Machine-learning estimates, not calculations

formula, space group, case, method, migration barrier [eV]
Au (gold), -, vacancy-assisted diffusion of substitutional Ca on Au sites, ML-r2SCAN meta-GGA, 1.08
α-quartz silicon dioxide, -, "migration of the Ba interstitial, q=+2", ML-estimated HSE06 hybrid DFT, 0.41
bixbyite indium sesquioxide, -, "vacancy-assisted diffusion of substitutional Sr on In sites, q=-4", ML-predicted r2SCAN meta-GGA, 2.27
SiC, P63mc, "N migration by the vacancy mechanism, 4H, on Si's site, paired with a vacancy of Si, charge +3", surrogate r2SCAN meta-GGA, 6.39
GaN (gallium(III) nitride), -, "migration of the Nb interstitial, q=0", ML-predicted HSE06 hybrid DFT, 1.57
zinc-blende ZnS, -, "vacancy-assisted diffusion of substitutional Ta on Zn sites, q=+1", ML-predicted HSE06 hybrid DFT, 1.78
zircon-type hafnium orthosilicate, -, "migration of the Ru interstitial, q=0", ML-predicted r2SCAN meta-GGA, 1.07
Ni (nickel), -, vacancy-assisted diffusion of substitutional Ca on Ni sites, ML-predicted r2SCAN meta-GGA, 1.51
BN, F-43m, "K migration by the interstitial mechanism, zinc-blende, charge +1", ML-predicted HSE06 hybrid DFT, 1.88
orthorhombic yttrium trifluoride, -, "migration of the Co interstitial, q=+3", surrogate r2SCAN meta-GGA, 2.07
wurtzite beryllia, -, "migration of the Cr interstitial, q=0", ML-r2SCAN meta-GGA, 1.06
HfO2, P21/c, "Si migration by the interstitial mechanism, monoclinic, charge +2", surrogate HSE06 hybrid DFT, 2.79